Properties predicted by machine learning for known or invented materials (not first-principles results).

Compound & Symmetry & Case & Method & Remark & Result \\
\hline
MgS0.875Se0.125/Si0.5625Ge0.375Sn0.0625 on ZnSe(001) & - & - & ML-HSE06 with spin–orbit coupling & this method failed a lab check & valence band step from the second layer to the first layer -2.29 eV \\
junction between germanium and Hg$_{0.0625}$Zn$_{0.5}$Cd$_{0.4375}$S, pseudomorphic on InP(001) & - & - & ML-HSE06 with spin–orbit coupling & this method failed a lab check & conduction band step from the first layer to the second layer 0.08 eV \\
Ba$_2$Pd$_3$Ga & No. 44 & - & ML-DFT (r2SCAN) & - & formation energy from the elements -0.62 eV/atom \\
Sr7CaHf7O23 & I4/mcm & - & ML-HSE06, on the structure from r²SCAN & - & high-frequency dielectric constant (HSE06) 4.07 \\
Sr2WO4S & P-1 & - & ML-DFT (r2SCAN) & - & formation energy from the elements -2.70 eV/atom \\
FeCoNi$_2$Ge$_2$ & No. 164 & - & ML-DFT (r2SCAN) & - & predicted E$_g$ 0.00 eV \\
tantalum carbide (100)/TbN$_2$ (110) [I4$_1$22] & - & - & ML-r²SCAN+rVV10 & this method failed a lab check & ideal work of separation 1.62 J/m2 \\
iron (110) bonded to scheelite-type barium tungstate (101) & - & - & ML-r²SCAN+rVV10 with HSE06 band edges & - & barrier height Φ$_{Bn}$ 1.80 eV \\
K$_2$MgGeS$_4$ & No. 29 & temperature: 300 & ML-r²SCAN+rVV10 & - & Tr(κ$_L$)/3 of the isotopically pure material at room temperature (BTE, r2SCAN functional) 0.75 W m-1 K-1 \\
SiNi4GeO8 & Fddd & - & ML-r²SCAN0 & without LO-TO splitting & highest optical phonon frequency at Γ 884 1/cm \\
β-Al0.75In0.25GaO3/β-Al1.25In0.5Ga0.25O3 on β-Al0.5Ga1.5O3(001) & - & - & an ML model of a dielectric-dependent hybrid with spin–orbit coupling & this method failed a lab check & conduction band step from the first layer to the second layer -0.02 eV \\
BaTm$_2$S$_4$ (111) & No. 10 & - & ML-DFT (r2SCAN) & 4f levels left out & ionization potential 5.27 eV \\
Mg$_9$HfV$_3$O$_{14}$ & No. 2 & - & ML-r²SCAN+U and HSE06 & - & high-frequency dielectric constant ε$_∞$ 3.57 \\
I14H14Cl2Ir4Pb & P2/c & (102) surface, from the bulk band edges & ML-hybrid DFT (HSE06) & - & ionization potential 6.11 eV \\
glassy SiC$_{1.174}$ (2.340 g/cm3) & - & - & ML-r²SCAN+rVV10 & a learned potential made the glass & Young's modulus 199 GPa \\
LiTlY$_4$Te$_8$ (001) & No. 12 & - & ML-DFT (PBEsol) & - & specific surface energy 0.21 J/m2 \\
In$_3$VO$_7$ & No. 160 & C substituting for O ($\mathrm{C_{O}}$) & ML-r²SCAN with HSE06 band edges & further charges may be stable & (-/0) thermodynamic transition level above the valence band edge 2.75 eV \\
HfOs in contact with indium phosphide (100) & - & - & ML-DFT (r2SCAN) & - & areal energy density of the interface 0.58 J/m2 \\
CuGaS$_2$ & No. 31 & - & ML-DFT (r2SCAN) & without LO-TO splitting & highest optical phonon frequency at Γ 400 1/cm \\
MgAl12Sb8Te7 & P-1 & - & ML-r²SCAN+rVV10 & - & conduction-band effective mass 0.47 m₀ \\
amorphous Ge47Si13S30Se10 & - & - & ML-r²SCAN+D3 & a learned potential made the glass & predicted band gap (tail states excluded) 1.45 eV \\
Zr$_2$PtC (10$\bar{1}$1) & No. 194 & - & ML-DFT (r2SCAN) & - & specific surface energy 1.79 J/m2 \\
Sc3PSn & Cmcm & (130) surface & ML-DFT (r2SCAN) & - & work function 3.77 eV \\
GdCu$_2$O$_4$ & No. 88 & - & ML-DFT (r2SCAN) & - & predicted E$_g$ 0.43 eV \\
amorphous Ge0.7Hf0.3O2 on 4H-SiC & - & - & ML-r²SCAN with hybrid band edges & a learned potential made the glass; this method failed a lab check & conduction band offset (barrier for electrons) 0.35 eV \\
P2/c YTaO4(001) on I41/amd ScVO4(101) & - & - & ML-r²SCAN+rVV10 with HSE06 band edges & - & valence band step from the substrate to the film -0.28 eV \\
Ir & No. 225 & W at infinite dilution & ML-DFT (r2SCAN) & - & heat of solution with respect to the pure elemental solute -1.21 eV \\
PbO$_2$ & No. 15 & Al substituting for Pb ($\mathrm{Al_{Pb}}$) & ML-hybrid DFT (HSE06) & further charges may be stable & (-/0) thermodynamic transition level above the valence band edge 0.77 eV \\
NbV$_8$Zn$_2$ & No. 12 & - & ML-DFT (r2SCAN) & - & plasma frequency 2.11 eV \\
N$_{12}$H$_{17}$IO$_3$ & No. 4 & - & ML-r²SCAN+rVV10 & - & valence-band hole effective mass 13.4 m₀ \\
RbMn$_2$O$_4$ (001) & No. 11 & - & ML-r²SCAN+U & - & specific surface energy 0.41 J/m2 \\
Ba$_2$As$_2$O$_7$ (001) & No. 62 & from the bulk band edges & ML-hybrid DFT (HSE06) & - & ionization potential 7.17 eV \\